Rough figures, taken from calculations and perturbed at random

* zinc-blende gallium arsenide [F-43m], Te–N complex (Te_As–N_As): approximate HSE06 pair binding energy for neutral pair from neutral constituents (positive means attraction) 0.63 eV
* zinc-blende ZnTe [F-43m], B_i migration, q = +1: approximate r2SCAN energy barrier for three-dimensional migration 0.61 eV
* monoclinic zirconium dioxide [P21/c], Sc–Hf complex (Sc_Zr–Hf_Zr): approximate HSE06 pair binding energy for Hf_Zr× + Sc_Zr′ ⇌ (Hf_Zr–Sc_Zr)′ (positive means attraction) -0.42 eV
* rutile germania [P42/mnm], migration of the Al_Ge–v_Ge pair, q = -5: approximate r2SCAN (remark: The guest and the vacancy have formal charges of one sign, so they may repel, and be kept together only by the definition) migration barrier along [1 -1 0] 2.48 eV
* hexagonal gallium nitride, Mg–B complex (Mg_Ga–B_Ga): approximate HSE06 pair binding energy for B_Ga× + Mg_Ga× ⇌ (B_Ga–Mg_Ga)× (positive means attraction) 0.96 eV
* HfO2 [Pca21], Sr migration by the vacancy mechanism, polar orthorhombic, on Hf's site, paired with a vacancy of Hf, charge -6: approximate r2SCAN migration barrier along [0 0 1] 3.2 eV
* beta-gallium(III) oxide, O–Zr complex (O_i–Zr_Ga): approximate HSE06 pair binding energy for Fermi level at the host's own trapped hole's level (positive means attraction) 0.15 eV
* rutile titanium dioxide, H–Mg complex (H_i–Mg_Ti): approximate HSE06 (remark: sensitive to the host's soft mode; the host may rearrange around Mg_Ti–H_i(+1)) transition level ε(+1/−1) measured from the VBM 0.81 eV